# Machine-learning estimates for materials that may not exist

We ran ML-r2SCAN on a learned potential's paths on Ca vacancy hopping in calcium aluminum oxide Ca₆Al₇O₁₆ (space group #220) (path: the easiest) and found that its migration barrier Em is 1.66 eV.
When Cu₂SiO₃(001) (space group #19) is calculated with ML-DFT-r2SCAN, the VBM depth below vacuum is 5.39 eV.
We ran ML-r2SCAN with HSE06 band edges on ScIr2 on GaAs(110) (remark: this method failed a lab check) and found that its barrier height ΦBn is 0.44 eV.
We ran ML-DFT-r2SCAN on the silver rhodium selenide AgRh₅Se₈ (space group #10) (remark: without LO-TO splitting) and found that its ω_max(Γ) is 263 1/cm.
We ran ML-DFT-r2SCAN on LaC2 on ZnTe(001) and found that its interface energy per unit area is -0.75 J/m2.
We ran ML-r2SCAN with HSE06 band edges on Cu-site Ni in calcium copper oxide CaCuO₂ (space group #156) (in the growth that favours it most) (remark: further charges may be stable) and found that its defect formation energy with EF halfway between the VBM and CBM is 0.55 eV.
We ran ML-RPBE on a (100)-oriented surface of Lu-Pd compound LuPd₂ (space group #227) and found that its oxygen adsorption energy calculated with the RPBE functional is -1.70 eV.
We ran ML-DFT-r2SCAN on Au2GaAl (space group I4/mmm) and found that its bare plasma frequency ωpl is 8.29 eV.
We ran ML-r2SCAN+rVV10 on monolayer WSi2N4 on CuZn(110) and found that its unrelaxed work of separation W_sep is 0.36 J/m2.
We ran ML-DFT-r2SCAN on CoNiAgB₂Ru(215) (space group #123) and found that its surface energy γ is 2.03 J/m2.
When the indium titanium carbide In₂TiC₃ (space group #164) is calculated with ML-DFT-r2SCAN, the predicted bandgap is 0.00 eV.
When the CuTe (001)/Ge₂Sb₂Te₅ (0001) interface is calculated with ML-r2SCAN+rVV10 with HSE06 band edges (remark: this method failed a lab check), the barrier height ΦBn is 0.34 eV.
When CuZn (110) on CuAlO₂ (011̄2) is calculated with ML-r2SCAN+rVV10 with HSE06 band edges, the barrier height ΦBn is 1.74 eV.
When a HgI₂ (001)/Gd₂O₃ (110) junction is calculated with ML-r2SCAN+rVV10 with HSE06 band edges (remark: 4f levels left out), the hole barrier from HgI₂ into Gd₂O₃ is 0.02 eV.
When Ba₂Cd₂As₂O(101̄0) (space group #194) (from the bulk band edges) is calculated with ML-DFT-HSE06, the VBM depth below vacuum is 3.63 eV.
When a single selenium impurity atom in Zr (space group #194) is calculated with ML-DFT-r2SCAN, the solution energy relative to the elemental solute is -1.16 eV.
We ran ML-r2SCAN+rVV10 on a neutral vacancy on the Ge sublattice in GeTe₂ (space group #205) (Ge-rich) and found that its formation enthalpy is -0.03 eV.
When the interface of AlAs₀.₆₂₅Sb₀.₃₇₅ with In₀.₈₇₅Ga₀.₁₂₅As₀.₈₇₅P₀.₁₂₅, (001) orientation, at the in-plane lattice constant of InP is calculated with ML-HSE06 + SOC (remark: this method failed a lab check), the hole barrier from AlAs₀.₆₂₅Sb₀.₃₇₅ into In₀.₈₇₅Ga₀.₁₂₅As₀.₈₇₅P₀.₁₂₅ is -0.12 eV.
We ran ML-r2SCAN+rVV10 with HSE06 band edges on a SrTiO₃ (110)/Na₃P (0001) junction and found that its hole barrier from SrTiO₃ into Na₃P is -2.96 eV.
When amorphous Li51La49 oxide is calculated with ML-r2SCAN+rVV10 (remark: a learned potential made the glass), the mass density is 5.21 g/cc.
When Al₃Fe₁₄Ge₉Rh₆ (space group #225) is calculated with ML-DFT-r2SCAN, the K0 is 163 GPa.
We ran ML-r2SCAN with HSE06's shift on Ge₀.₂₁Te₀.₃₅Se₀.₄₄ glass (remark: a learned potential made the glass; this method failed a lab check) and found that its predicted E_Tauc is 1.02 eV.
When Th4US10 (space group I4/m) is calculated with ML-DFT-r2SCAN, the CBM effective mass is 10.3 m₀.
We ran ML-r2SCAN+rVV10 with HSE06 band edges on a Si (111)/AgAlTe₂ (101) junction and found that its hole barrier from Si into AgAlTe₂ is 0.44 eV.